Neural-network predictions for real and hypothetical materials (not first-principles results)

According to ML-r2SCAN+U, the (02-3) surface of Lu8Cr7IrO24 [P-1] has an E_vac − E_VBM of 4.9 eV.
At the ML-r2SCAN level, the (0001) surface of Ra4Nb2O9 [P63/m] shows an E_vac − E_VBM of 3.3 eV.
According to ML-r2SCAN+rVV10, the (001) tetragonal TiMgCu2Te4 surface [P-42m] has an E_vac − E_VBM of 5.1 eV.
At the ML-r2SCAN+rVV10 level, the (001) triclinic MgAs2F12 surface [P-1] shows an E_vac − E_VBM of 10.3 eV.
According to ML-r2SCAN+rVV10, the (100) tetragonal V2ZrCaO8 surface [I-4m2] has an E_vac − E_VBM of 7.7 eV.
At the ML-r2SCAN level, the (110) tetragonal LuGdMgO4 surface [I4mm] shows an E_vac − E_VBM of 5.7 eV.
According to ML-vdW-DF-cx, the (110) cubic arsenic sesquisulfide surface [Fd-3m] has an E_vac − E_VBM of 5.9 eV.
At the ML-r2SCAN level, the (010) surface of ZnAlAsS [Pca21] shows an E_vac − E_VBM of 5.6 eV.
At the ML-r2SCAN+rVV10 level, the (0001) hexagonal CeOI2 surface [P63/mmc] shows an E_vac − E_VBM of 6.3 eV.
At the ML-r2SCAN+rVV10 level, the (010) monoclinic selenious anhydride surface [P21/c] shows an E_vac − E_VBM of 7.9 eV.
According to ML-r2SCAN+U, the (001) surface of V3OF11 [P21] has an E_vac − E_VBM of 8.7 eV.
At the ML-r2SCAN+rVV10 level, the (2-10) triclinic C21H16NOP surface [P-1] shows an E_vac − E_VBM of 5.5 eV.
According to ML-r2SCAN+rVV10, the (101) surface of Ac2Se3 [Pnma] has an E_vac − E_VBM of 5.4 eV.
According to ML-r2SCAN+rVV10, the (10-10) surface of LaYGa2O6 [P31m] has an E_vac − E_VBM of 5.8 eV.
According to ML-r2SCAN+rVV10, the (100) monoclinic BiY2SbAs2I18 surface [C2] has an E_vac − E_VBM of 6.3 eV.
According to ML-r2SCAN+U, the (10-10) trigonal RhYTeO6 surface [P-31c] has an E_vac − E_VBM of 5.5 eV.
According to ML-r2SCAN+rVV10, the (20-1) monoclinic V2BeO6 surface [C2] has an E_vac − E_VBM of 8.9 eV.
At the ML-r2SCAN level, the (010) orthorhombic TaCoSr3O7 surface [Aea2] shows an E_vac − E_VBM of 4.6 eV.
According to ML-r2SCAN+rVV10, the (112) tetragonal InCuSiTe4 surface [I-4] has an E_vac − E_VBM of 5.2 eV.
At the ML-r2SCAN level, the (112) tetragonal AlLaBr6 surface [P4122] shows an E_vac − E_VBM of 7.3 eV.
According to ML-r2SCAN, the (-211) triclinic TlGa9O10H10F20 surface [P-1] has an E_vac − E_VBM of 8.5 eV.
At the ML-r2SCAN level, the (100) surface of Ca2O3 [P21/c] shows an E_vac − E_VBM of 4.2 eV.
At the ML-r2SCAN+rVV10 level, the (10-10) surface of NaBaPdNbO6 [P63mc] shows an E_vac − E_VBM of 5.1 eV.
According to ML-r2SCAN, the (100) tetragonal GaNaTe2 surface [I4/mcm] has an E_vac − E_VBM of 5.7 eV.
At the ML-r2SCAN+rVV10 level, the (0001) rhombohedral ZnCdS2 surface [R3m] shows an E_vac − E_VBM of 6.0 eV.
At the ML-r2SCAN+D4 level, the (11-3) triclinic Si2I3Cl3 surface [P-1] shows an E_vac − E_VBM of 6.8 eV.
According to ML-r2SCAN, the (11-20) hexagonal lithium bromide surface [P63/mmc] has an E_vac − E_VBM of 7.1 eV.
At the ML-r2SCAN level, the (023) surface of C15H14N4O4 [P-1] shows an E_vac − E_VBM of 5.5 eV.
At the ML-r2SCAN level, the (112) triclinic Nb2Ti4ZrBa2O17 surface [P-1] shows an E_vac − E_VBM of 6.9 eV.
According to ML-r2SCAN+rVV10, the (011) monoclinic SnPuRbSe3 surface [P21/m] has an E_vac − E_VBM of 3.9 eV.
At the ML-r2SCAN level, the (010) orthorhombic FeLi2GeO4 surface [Pmn21] shows an E_vac − E_VBM of 3.4 eV.
According to ML-r2SCAN+rVV10, the (010) triclinic C6H6N2O3 surface [P-1] has an E_vac − E_VBM of 5.9 eV.